Rough figures, taken from calculations and perturbed at random

HfO2 [P21/c], H migration by the interstitial mechanism, monoclinic, charge -1 by approximate r2SCAN meta-GGA (remark: The r2SCAN search in the smaller supercell gave a path whose top lies 0.5 eV above this path's highest saddle in that same cell) => migration barrier (within the (1 0 0) plane) 1.49 eV
4H-SiC, interstitial oxygen (O_i) diffusion, neutral charge state by approximate HSE06 hybrid DFT => migration barrier (within the (0 0 1) plane) 3.04 eV
Y3Al5O12 [Ia-3d], Be migration by the interstitial mechanism, garnet, charge +2 by approximate r2SCAN meta-GGA => migration barrier (in all three dimensions) 1.03 eV
TiC [Fm-3m], Cr migration by the vacancy mechanism, rock-salt, on Ti's site, paired with a vacancy of Ti by approximate r2SCAN meta-GGA (remark: The search reached its limit of time before it had tried every likely hop, so a lower path is likelier than usual; The C atoms round a vacancy of Ti can bond to each other in many ways, of which a search meets only some) => migration barrier (in all three dimensions) 7.03 eV